Estimated by a model fitted to DFT

- 4H-silicon carbide, Sc_Si-O_i: ML-predicted HSE06 pairing energy for Sc_Si^{0} + O_i^{+1} → (Sc_Si-O_i)^{+1} (positive if bound) 1.5 eV